These calculated values have been blurred a little, so none is exact

Crystal & Space group & System & Theory & Remark & Result \\
\hline
hexagonal lanthanum(III) oxide & - & migration of the B_La–V_La pair, 3- charge state & approximate HSE & - & migration energy barrier E_m parallel to the (0 0 1) plane 2.24 eV \\
2H-molybdenum(IV) sulfide & - & H in an interstitial position complexed with a F substitutional on S & approximate HSE & - & (0/-1) thermodynamic transition level above the valence band edge 1.11 eV \\
diamond-cubic Ge & Fd-3m & B on Ge's site next to interstitial Li & approximate HSE & - & association energy (positive if bound) for p-type limit, E_F = E_v 0.56 eV \\
diamond (carbon) & - & Mg-vacancy complex & approximate HSE & - & association energy (positive if bound) for neutral pair from neutral constituents 8.52 eV \\
indium gallium zinc oxide & P2/m, No. 10 & zinc–oxygen divacancy, an ordered alloy & approximate HSE & - & association energy (positive if bound) for (V_O–V_Zn) (q = 0) from V_O (q = +2) + V_Zn (q = -2) 2.02 eV \\
zinc(II) oxide & - & Zn monovacancy complexed with a Na substitutional on Zn & approximate HSE & the host may rearrange around Na_Zn–v_Zn(0); a level of Na_Zn may be missing & association energy (positive if bound) for (Na_Zn–V_Zn) (q = 0) from Na_Zn (q = -1) + V_Zn (q = +1) 1.45 eV \\
bixbyite scandium(III) oxide & - & O monovacancy & approximate HSE & - & (+1/0) thermodynamic transition level above the valence band edge 4.43 eV \\
AlN & P63mc & Cl migration by the interstitial mechanism, wurtzite, charge -1 & approximate HSE & r2SCAN's barrier changed by +0.32 eV from the smaller supercell to the larger, so it may not be converged in the cell's size & migration energy barrier E_m parallel to the (0 0 1) plane 1.16 eV \\